Estimates for ideal, clean interfaces

{"formula": "tetragonal SmSF(001) on a tetragonal AuI(001) substrate", "xc": "ML-r2SCAN+rVV10", "work of separation [J m⁻²]": 0.2}
{"formula": "P6/mmm SrAg5(11-21) on P2/c InNbO4(010)", "xc": "ML-r2SCAN+rVV10", "remark": "this method failed a lab check: work of separation", "work of separation [J m⁻²]": 1.3}
{"formula": "Pm-3n W(110) on P42/mnm RuO2(100)", "xc": "ML-r2SCAN+rVV10", "work of separation [J m⁻²]": 4.6}
{"formula": "trigonal V6C5(0001) on an α-W(111) substrate", "xc": "ML-r2SCAN+rVV10", "work of separation [J m⁻²]": 5}